ML-DFT-HSE06 predicts that Cs3SbSe4 [Pnma] has a predicted E_g^dir (with SOC) of 2.5 eV.

ML-DFT-r2SCAN predicts that KZnPO4 [P21] has a stiffness coefficient c13 of 31 GPa.

ML-r2SCAN+rVV10 gives RbErSiS4 [P212121] (at 300 K) a heat-capacity-weighted mean anharmonic linewidth relative to frequency (%) of 2.2.

ML-r2SCAN+U predicts that As2(SO4)3 [P-421m] has a zero-point energy (ZPE) of 92 meV/atom.

ML-r2SCAN+U gives TlNi2F6 [Fd-3m] a bulk-to-shear modulus ratio of 3.4.

ML-DFT-r2SCAN predicts that La6As2Sb3Se [C2/m] has an interband contribution to ε_2 at 5 eV of 9.

ML-r2SCAN shifted to the HSE06 gap predicts that M'-type TbTaO4 has a direct absorption coefficient at 589 nm of 0 per μm.

ML-r2SCAN+U shifted to the HSE06 gap predicts that HgMg2F6 [P42/mnm] has an index of refraction along c at a wavelength of 589 nm of 1.5.

ML-DFT-r2SCAN predicts that MgPdCu [Cmcm] has an A_U of 1.9.

ML-r2SCAN+rVV10 with HSE06 band edges predicts that P63/mmc MgMoN2(10-12) on Ima2 Ca2Ga2O5(110) has a CBO (MgMoN2 − Ca2Ga2O5) of -0.2 eV.

ML-r2SCAN+rVV10 and r2SCAN predicts that AgAlSiSe4 [I-4] has a frequency of the strongest IR mode of 398 cm^-1.

ML-DFT-r2SCAN predicts that CdSb2O6 [P4] has a predicted lowest direct bandgap of 1.4 eV.